Estimates from a network trained on simulations.

- (131)-oriented BaMg2MnTe4 surface (space group Cmcm), from the bulk band edges: ML-HSE06 E_vac − E_VBM 5.07 eV
- CsNiO2 (space group C2/c), (110) surface, from the bulk band edges: ML-r2SCAN E_vac − E_VBM 3.15 eV
- (111)-oriented dicesium selenide surface (space group Fm-3m), from the bulk band edges: ML-HSE06 E_vac − E_VBM 3.17 eV
- MgZrIn2N4 (space group P3m1), (0001) surface, from the bulk band edges: ML-r2SCAN E_vac − E_VBM 4.09 eV
- (010)-oriented Zn2YInTe5 surface (space group Cmc21), from the bulk band edges: ML-HSE06 E_vac − E_VBM 5.63 eV
- Cs2In2(Te4S10)(TeS3)2 (space group P-1), (010) surface, from the bulk band edges: ML-r2SCAN E_vac − E_VBM 5.46 eV
- Zn2TeS (space group Cm), (010) surface, from the bulk band edges: ML-r2SCAN E_vac − E_VBM 5.46 eV
- Ca3CuPtO6 (space group C2/c), (11-1) surface, from the bulk band edges: ML-r2SCAN E_vac − E_VBM 3.55 eV